Machine-learning estimates, not calculations

* P42/mnm GeO2(110) on Pn-3m Cu2O(110): ML-r²SCAN+rVV10 work of separation 1.09 J/m²
* film of hexagonal Mg(10$\bar{1}$1) on orthorhombic Y$_{3}$Ge$_{5}$(010): ML-r²SCAN+rVV10 work of separation 1.43 J/m²
* Fm-3m Ni(111) on C2/m NbTe2(20-1): ML-r²SCAN+rVV10 work of separation 1.63 J/m²
* Fddd TiSi2(010) on Fmmm Rb2P3(111): ML-r²SCAN+rVV10 (remark: this method failed a lab check: work of separation) work of separation 1.12 J/m²
* film of Al$_{3}$Sc(111) on Ga-terminated Ti$_{2}$GaC(0001): ML-r²SCAN+rVV10 (remark: this method has passed no lab check, and failed one on pairs that react) work of separation 2.47 J/m²
* film of cubic ZrMo$_{2}$(111) on cubic Si(110): ML-r²SCAN+rVV10 (remark: this method failed a lab check: work of separation) work of separation 4.28 J/m²
* film of Ti(0001) on rock salt-type TaN(110): ML-r²SCAN+rVV10 (remark: this method has passed no lab check, and failed one on pairs that react) work of separation 4.75 J/m²
* Fm-3m Al(100) on P63mc BeO(10-10): ML-r²SCAN+rVV10 (remark: this method failed a lab check: work of separation) work of separation 0.66 J/m²
* film of orthorhombic W$_{2}$C(101) on monoclinic V$_{2}$O$_{5}$(001): ML-r²SCAN+rVV10 (remark: this method failed a lab check: work of separation) work of separation 3.48 J/m²
* film of antiperovskite Ti$_{3}$AlN(100) on D03 Fe$_{3}$Si(110): ML-r²SCAN+rVV10 work of separation 3.69 J/m²
* Fm-3m PbTe(110) on Fm-3m Mg2Sn(110): ML-r²SCAN+rVV10 work of separation 1 J/m²
* film of cubic PbTe(100) on tetragonal Y$_{2}$Ge$_{2}$O$_{7}$(001): ML-r²SCAN+rVV10 work of separation 0.7 J/m²
* film of trigonal BaSb$_{2}$O$_{6}$(10$\bar{1}$2) on rhombohedral AlF$_{3}$(01$\bar{1}$2): ML-r²SCAN+rVV10 work of separation 1.07 J/m²
* film of tetragonal Nb$_{3}$Si(100) on orthorhombic Ba$_{2}$ZnSb$_{2}$(010): ML-r²SCAN+rVV10 (remark: this method failed a lab check: work of separation) work of separation 1.47 J/m²
* film of orthorhombic PdSi(101) on orthorhombic CsPbBr$_{3}$(010): ML-r²SCAN+rVV10 (remark: this method failed a lab check: work of separation) work of separation 0.69 J/m²
* F-43m ZnS(100) on P2/c ScTaO4(110): ML-r²SCAN+rVV10 work of separation 0.78 J/m²
* film of anti-ThCr2Si2-type Gd$_{2}$BiO$_{2}$(103) on trigonal Ti$_{2}$O(0001): ML-r²SCAN+rVV10 work of separation 2.96 J/m²
* film of α-MoGe$_{2}$(101) on olivine-type Ca$_{2}$GeO$_{4}$(100): ML-r²SCAN+rVV10 (remark: this method failed a lab check: work of separation) work of separation 1.3 J/m²
* film of cubic PtAl(100) on rhombohedral SrNiF$_{6}$(10$\bar{1}$0): ML-r²SCAN+rVV10 (remark: this method failed a lab check: work of separation) work of separation 2.06 J/m²
* film of L10 NbIr(101) on rock-salt NaH(100): ML-r²SCAN+rVV10 (remark: this method failed a lab check: work of separation) work of separation 1.14 J/m²
* I4/m Hf5Te4(100) on Pmc21 InGaN2(100) [wurtzite (11-20)]: ML-r²SCAN+rVV10 (remark: this method failed a lab check: work of separation) work of separation 0.65 J/m²
* rubidium hexachloroplatinate (111)/platinum(II) sulfide (100) junction: ML-r²SCAN+rVV10 work of separation 0.74 J/m²
* film of orthorhombic Pd$_{7}$Se$_{4}$(010) on trigonal CaZn$_{2}$P$_{2}$(0001): ML-r²SCAN+rVV10 (remark: this method failed a lab check: work of separation) work of separation 1.53 J/m²
* film of cubic VH$_{2}$(111) on orthorhombic Pd$_{3}$Te$_{2}$(110): ML-r²SCAN+rVV10 work of separation 1.67 J/m²